- orthorhombic Ti<sub>3</sub>NiPt<sub>2</sub> (space group Cmmm, orthorhombic): ML-r²SCAN plasma frequency along the direction where it is lowest 4.44 eV
- YScIr (space group Pnma): ML-r²SCAN plasma frequency along the direction where it is lowest 2.02 eV
- tetragonal HfInPd<sub>2</sub>Au (space group P4<sub>2</sub>/mcm, tetragonal): ML-r²SCAN plasma frequency along the direction where it is lowest 3.85 eV
- orthorhombic Ac<sub>5</sub>Rh<sub>2</sub>Ag<sub>2</sub> (space group Cmce, orthorhombic): ML-r²SCAN plasma frequency along the direction where it is lowest 2.01 eV
- tetragonal Sr<sub>2</sub>IrGa<sub>7</sub> (space group P-4m2, tetragonal): ML-r²SCAN plasma frequency along the direction where it is lowest 2.98 eV
- monoclinic Pa<sub>3</sub>SnSb<sub>4</sub>O (space group P2/m, monoclinic): ML-r2SCAN+rVV10 plasma frequency along the direction where it is lowest 0.90 eV
- trigonal HfLaCSe (space group P-3m1, trigonal): ML-r²SCAN plasma frequency along the direction where it is lowest 1.01 eV
- trigonal CrNbGaC (space group P-3m1, trigonal): ML-r²SCAN plasma frequency along the direction where it is lowest 1.10 eV
- tetragonal Zr<sub>4</sub>NbRu<sub>5</sub> (space group P4/mmm, tetragonal): ML-r²SCAN plasma frequency along the direction where it is lowest 3.19 eV
- orthorhombic Al<sub>2</sub>Cu<sub>14</sub>SiGe<sub>2</sub> (space group Pnnm, orthorhombic): ML-r²SCAN plasma frequency along the direction where it is lowest 5.45 eV
- Ti2CoCuB3Mo (space group #63): ML-r²SCAN plasma frequency along the direction where it is lowest 2.07 eV
- tetragonal YAg<sub>2</sub>Al<sub>2</sub> (space group P4/nmm, tetragonal): ML-r²SCAN plasma frequency along the direction where it is lowest 5.17 eV